formula	symmetry	functional	αV/3 at room temperature (r2SCAN) [×10⁻⁶ K⁻¹]
Ba₅Sr₄La₅CuNi₆O₂₈	I4mm, No. 107	ML-r2SCAN, quasi-harmonic to first order	13